ML estimates for real and hypothetical materials:

Calculations on amorphous tantalum silicon oxide (Si/(Ta+Si) = 0.14) with ML-r²SCAN+rVV10 (remark: a learned potential made the glass) yield a Young's modulus of 87 GPa.

With ML-r²SCAN+rVV10, we obtain for amorphous Al40Zn31Hf24Y5 oxynitride with 46% N (remark: a learned potential made the glass) a Young's modulus of 141 GPa.

Calculations on amorphous Ta7S13Te80 with ML-r²SCAN+rVV10 (remark: a learned potential made the glass) yield a Young's modulus of 20 GPa.

Calculations on amorphous Al42P36Hf22 oxide with ML-r²SCAN+rVV10 (remark: a learned potential made the glass) yield a Young's modulus of 91 GPa.

Calculations on amorphous Si–Sb–Te (14 at.% Si, 32 at.% Sb and 54 at.% Te) with ML-r²SCAN+rVV10 (remark: a learned potential made the glass) yield a Young's modulus of 20 GPa.

With ML-r²SCAN+rVV10, we obtain for amorphous SiLaBBaOx (Si:La:B:Ba = 51:26:18:5) (remark: a learned potential made the glass) a Young's modulus of 62 GPa.

Calculations on amorphous Zr83Al13Hf4 oxide with ML-r²SCAN+rVV10 (remark: a learned potential made the glass) yield a Young's modulus of 142 GPa.

Calculations on amorphous LaSiWOx (La:Si:W = 60:29:11) with ML-r²SCAN+rVV10 (remark: a learned potential made the glass) yield a Young's modulus of 72 GPa.

Calculations on amorphous Ge–Te–Se (25 at.% Ge, 49 at.% Te and 26 at.% Se) with ML-r²SCAN+rVV10 (remark: a learned potential made the glass) yield a Young's modulus of 18 GPa.

Calculations on amorphous SiMgAlOx (Si:Mg:Al = 66:19:15) with ML-r²SCAN+rVV10 (remark: a learned potential made the glass) yield a Young's modulus of 81 GPa.

Calculations on amorphous ZnGaSiInOx (Zn:Ga:Si:In = 58:33:6:3) with ML-r²SCAN+rVV10 (remark: a learned potential made the glass) yield a Young's modulus of 94 GPa.

Calculations on amorphous TaSiLuOx (Ta:Si:Lu = 57:33:10) with ML-r²SCAN+rVV10 (remark: a learned potential made the glass) yield a Young's modulus of 79 GPa.

With ML-r²SCAN, we obtain for amorphous Co69Ge14W17 (remark: a learned potential made the glass; the modulus is about 15% above a fully relaxed glass's) a Young's modulus of 165 GPa.

Calculations on amorphous La77Zr16Ge7 oxide with ML-r²SCAN+rVV10 (remark: a learned potential made the glass) yield a Young's modulus of 85 GPa.

With ML-r²SCAN, we obtain for amorphous Fe–B–P (85 at.% Fe, 4 at.% B and 11 at.% P) (remark: a learned potential made the glass; the modulus is about 15% above a fully relaxed glass's) a Young's modulus of 147 GPa.

With ML-r²SCAN+rVV10, we obtain for amorphous gallium aluminum phosphorus oxide (Al/(Ga+Al+P) = 0.11, P/(Ga+Al+P) = 0.09) (remark: a learned potential made the glass) a Young's modulus of 107 GPa.